Estimates, from a fitted model

Each compound, then its ML-estimated energy gap [eV]
In0.64Al0.36P 2.2
RbCaMgCl5 7.2
Cs2In0.8Al0.2AgBr6 2.5
AgHoS3Sr 2.7
YAsTe 0.64
Ba3TmLaSe6 2.2
CsBaInS3 3.4
Be3As2 1.3
SePt (Pnma, #62) 0.78
CrGaO3 3.1
PrZnS2Cl (Pnma, #62) 2.7
Ba7Si3Hg3Se3S13 2.8
Ag3As0.9In0.1S3 2.0
TiZn2Cl2O3 3.5
LaMg2H7Mn 1.7
Lu0.85Pr0.15VO4 3.6
SrZrTe3 0.41
MnLaNO 1.4
Nd2Be2GeO7 5.5
Na0.96Ag0.04Br (Fm-3m, #225) 6.1
Cs2CeAgCl6 3.5
Sr3BiO3F3 3.6
Ca1.7Sr0.3Si (Pnma, #62) 1.3
LiSn3P3 1.2
Ag2Gd2Sb2Se9 1.0
C2/m LiMgZr2F11 8.7
RuSe1.7O0.3 0.9
Ti0.55Ru0.45O2 0.8
GdSbSe2O 0.8
Bi1.6Cr2.4PdSe4O12 2.1
Ho(GaS2)3 2.8
Na2PdO2 1.7